# Predictions of a model fitted to DFT (not simulated directly)

At the ML-r2SCAN level, Ba in Ag at 900 K shows a free energy change per solute atom on segregation from the bulk to grain boundaries of -1.29 eV.